README: all listed values are machine-learned estimates of what the stated method would give and should not be cited as calculations or measurements. Some random noise has been added.

For reference, the estimated DFT-HSE06 binding energy E_b for neutral defects (isolated defects minus complex) for P on As's site next to interstitial Cr in zinc-blende AlAs (F-43m) is 0.38 eV.
If estimated DFT-HSE06 is used for Sn on Al's site next to interstitial Sc in zinc-blende AlAs (F-43m), the resulting pairing energy (neutral defects, positive means attraction) is about 0.3 eV.
For the cumulative binding energy for a complex of one vacancy and one Bi and three Si on adjoining lattice sites in diamond-cubic Ge (Fd-3m) (remark: all defects neutral), the estimated DFT-HSE06 value is 2.30 eV.
Note on W2C(111) coated with Sn(100), with a sheet density of 3.1e14 S atoms per cm² at the boundary (remark: not checked against measurements): work of separation after relaxation with estimated DFT-r2SCAN is 0.8 J/m^2.
With the estimated DFT-HSE06 functional, the binding energy (positive if they attract) (between neutral defects) for Na at an interstitial site complexed with a missing O atom in cubic indium sesquioxide works out to about -0.2 eV.
The estimated DFT-r2SCAN value of the work of adhesion (energy per area to part the interface into relaxed surfaces, leaving the impurity where the energy is lower) for Sc(0001) in contact with VB(111) across an interface containing 9.2 N atoms per square nanometre (remark: not checked against measurements) is 2.4 J/m^2.
Estimated DFT-r2SCAN predicts the solute segregation energy (energy with the dopant at its preferred interface site less that with it in the semiconductor) for the Bi-on-Si substitution at the plane of contact between RhSi (FeSi type) and Si(110) (remark: an idealized interface) to be about -1.0 eV.
Density functional theory with estimated DFT-HSE06 puts the pairing energy (positive = bound) for neutral defects for a defect pair of an interstitial Co atom and F on a lattice site in Si at 2.6 eV.
For substitutional Mn on the B site adjacent to substitutional Sr on the B site (MnB–SrB) in h-BN (P63/mmc), the binding energy of the complex (neutral pair from neutral constituents, > 0 is attractive) expected from estimated DFT-HSE06 is 1.0 eV.
